Surrogate-model predictions

hafnon (hafnium silicate), Sb–Na defect pair (Sb_Si–Naᵢ) by ML-estimated HSE06 hybrid DFT (remark: shallow levels aren't counted) => transition level above valence band (+2/0) 4.19 eV
HfO2 (Pca21), Mo on Hf's site next to S on O's site by surrogate HSE06 hybrid DFT (remark: shallow levels aren't counted) => transition level above valence band (+6/+4) 1.01 eV